Estimates, from a fitted model

Each compound, then its ML-estimated band gap energy [electron volts]
TlHg3P2Cl3 is 2.08
Sb0.7GaP0.3 is 1.00
Y3Ta7Zn9O31 is 4.16
CuCSNCl0.002I0.008 is 3.85
Sn0.75Pb0.25Br2 is 3.11
Bi2CuI2O11 is 2.15
NaCa2BiCl2O3 is 3.68
K3Nb1.4Ta0.6AsSe11 is 1.45